A fitted model's guesses for known or invented materials.

When a neutral vacant O site (VO) in Ca4Hf9Si4O30 (C2/m) (under oxygen-rich conditions) is calculated with ML-DFT (r2SCAN), the formation energy E_f is 6.21 eV.
We ran ML-DFT (r2SCAN) on Zr5Ru6Sn (Immm) and found that its elastic shear modulus is 96 GPa.